Machine-learning estimates, not calculations

LuIr2(111) [Fd-3m]/molybdenum disulfide (0001) [P6_3/mmc] interface by ML-r2SCAN+rVV10 (remark: this method failed a lab check: work of separation) → work of separation 1.78 J/m²
Cu2CdSnTe4(001) [I-42m]/magnesium antimonide (10-11) [P-3m1] interface by ML-r2SCAN+rVV10 → work of separation 0.58 J/m²
aluminum arsenide (111)A [F-43m]/Ge2As2Te5(0001) [P-3m1] interface by ML-r2SCAN+rVV10 → work of separation 0.58 J/m²
P63/mcm Ta5N6(0001) on Fm-3m CdF2(111) by ML-r2SCAN+rVV10 (remark: this method failed a lab check: work of separation) → work of separation 2.55 J/m²
P4/mmm TiAlN2(001) [rock salt (100)] on Pm-3n Mo3Ge(100) by ML-r2SCAN+rVV10 → work of separation 2.91 J/m²
P63/mmc AlTi4N3(0001) on P-3m1 Pr2O2S(0001) by ML-r2SCAN+rVV10 (remark: this method failed a lab check: work of separation) → work of separation 2.13 J/m²
rhodium(111)/N-terminated ditantalum nitride (−12−11) (ε-Fe2N structure) interface by ML-r2SCAN+rVV10 (remark: this method has passed no lab check, and failed one on pairs that react) → work of separation 4.45 J/m²
tungsten diphosphide (010) [Cmc2_1]/Ta2Te3(20-1) [C2/m] interface by ML-r2SCAN+rVV10 → work of separation 0.31 J/m²
TmTl(100) [Pm-3m]/nickel diantimonide (010) [Pnnm] interface by ML-r2SCAN+rVV10 → work of separation 2.51 J/m²
vanadium(110) [Im-3m]/platinum diphosphide (110) [Pa-3] interface by ML-r2SCAN+rVV10 (remark: this method failed a lab check: work of separation) → work of separation 4.56 J/m²
Ti6O(0001) [P-31c]/AlTi4N3(0001) [P6_3/mmc] interface by ML-r2SCAN+rVV10 → work of separation 4.8 J/m²
cadmium tin arsenide (100) [I-42d]/potassium azide (001) [I4/mcm] interface by ML-r2SCAN+rVV10 → work of separation 0.45 J/m²
Ir3Si4(100) [Pnma]/Bi2Al4O9(010) [Pbam] interface by ML-r2SCAN+rVV10 (remark: this method failed a lab check: work of separation) → work of separation 1.08 J/m²
Pm-3n Nb3Te(110) on Pna21 CdP2(100) by ML-r2SCAN+rVV10 (remark: this method failed a lab check: work of separation) → work of separation 2.97 J/m²
magnesium stannide (111) [Fm-3m]/GST(0001) [P-3m1] interface by ML-r2SCAN+rVV10 → work of separation 0.5 J/m²
ruthenium aluminide (110)/lithium phosphate (110) (lithiophosphate structure) interface by ML-r2SCAN+rVV10 (remark: this method failed a lab check: a work of adhesion's change between two substrates) → work of separation 0.53 J/m²
calcium fluoride (110) [Fm-3m]/calcium stannate (010) [Pnma] interface by ML-r2SCAN+rVV10 → work of separation 1.17 J/m²
I-4 Zr3Te(100) on Pnma SrZrO3(010) by ML-r2SCAN+rVV10 (remark: this method failed a lab check: work of separation) → work of separation 2.21 J/m²
platinum(111) [Fm-3m]/Mo3Ge(100) [Pm-3n] interface by ML-r2SCAN+rVV10 → work of separation 4.64 J/m²
Pm-3m FeCo(110) on F-43m BP(110) by ML-r2SCAN+rVV10 (remark: this method failed a lab check: work of separation) → work of separation 3.27 J/m²
Na2PtO2(010) [Immm]/tin selenide (010) [Cmcm] interface by ML-r2SCAN+rVV10 → work of separation 0.65 J/m²
titanium monoxide (20-1) [C2/m]/silver subfluoride (10-10) [P-3m1] interface by ML-r2SCAN+rVV10 → work of separation 2.52 J/m²
Pm-3m VRh3(100) on Pnma YScO3(100) by ML-r2SCAN+rVV10 (remark: this method failed a lab check: work of separation) → work of separation 2.23 J/m²
rhodium(111) [Fm-3m]/chrome carbide (001) [Pnma] interface by ML-r2SCAN+rVV10 → work of separation 5.25 J/m²
LaRh(010) [Cmcm]/iridium oxide (110) [P4_2/mnm] interface by ML-r2SCAN+rVV10 → work of separation 3.27 J/m²
triiron silicide (100) [Fm-3m]/magnesium(0001) [P6_3/mmc] interface by ML-r2SCAN+rVV10 → work of separation 2.33 J/m²
IrGe(101) [Pnma]/ZrRu(110) [Pm-3m] interface by ML-r2SCAN+rVV10 → work of separation 4.1 J/m²
P63/mmc Re(0001) on Pm-3m LaPd3(111) by ML-r2SCAN+rVV10 → work of separation 3.18 J/m²
trichromium silicide (100) [Pm-3n]/rhodium silicide (110) [P2_13] interface by ML-r2SCAN+rVV10 → work of separation 4.18 J/m²
nickel monoboride (111) [Cmcm]/tin dioxide (100) [P4_2/mnm] interface by ML-r2SCAN+rVV10 (remark: this method failed a lab check: work of separation) → work of separation 1.53 J/m²
praseodymium hexaboride (111) [Pm-3m]/lanthanum monoselenide (100) [Fm-3m] interface by ML-r2SCAN+rVV10 → work of separation 1.24 J/m²
TaMoN(001) [P4/nmm]/barium stannate (100) [Pm-3m] interface by ML-r2SCAN+rVV10 (remark: this method failed a lab check: work of separation) → work of separation 2.35 J/m²